# A fitted model's guesses for known or invented materials (not simulated directly)

1. Nd$_{4}$N$_{2}$S$_{3}$ [Pban]: ML-HSE06 hybrid DFT electronic permittivity 6.10
2. magnesium indium bromide MgInBr$_{3}$ [Pnma]: ML-r2SCAN meta-GGA electronic permittivity by r2SCAN 4.52
3. NaTiZn2GaO6 [I-42m]: ML-r2SCAN meta-GGA electronic permittivity 3.59
4. Bi$_{2}$S$_{3}$ (bismuth trisulfide) [Pnma]: ML-r2SCAN and r2SCAN+rVV10 electronic permittivity 11.7
5. breathing pyrochlore CuInCr$_{4}$Se$_{8}$: ML-r2SCAN and PBEsol+U electronic permittivity 13.6
6. Zn3As2O6 [P21/c]: ML-r2SCAN meta-GGA electronic permittivity by r2SCAN 3.27
7. MgV3O6 [Cmc21]: ML-HSE06, on the structure from r2SCAN+U electronic permittivity 5.68
8. MgAl6SiAs8 [P-421m]: ML-r2SCAN meta-GGA electronic permittivity by r2SCAN 8.3
9. SbB15O16 [Cm]: ML-r2SCAN meta-GGA electronic permittivity by r2SCAN 3.46
10. cesium samarium iridium oxide Cs$_{2}$Sm$_{2}$IrO$_{7}$ [R$\bar{3}$c]: ML-HSE06 hybrid DFT electronic permittivity 4.52
11. LiAgMoO4 [Pnma]: ML-r2SCAN meta-GGA electronic permittivity 4.02
12. Sc$_{6}$Al$_{4}$Te$_{5}$O$_{30}$ [Im$\bar{3}$]: ML-HSE06 hybrid DFT electronic permittivity 3.83
13. YCd$_{4}$Te(BTe$_{3}$)$_{3}$ [Cm]: ML-HSE06 hybrid DFT electronic permittivity 7.42
14. SnS (tin(II) sulfide) [R3m]: ML-r2SCAN and r2SCAN+rVV10 electronic permittivity 20.0
15. ErH2(BH4) [Ibam]: ML-HSE06 hybrid DFT electronic permittivity 4.55
16. Rb$_{7}$Sc$_{7}$TlInC$_{14}$S$_{44}$ [P$\bar{1}$]: ML-r2SCAN meta-GGA electronic permittivity 4.40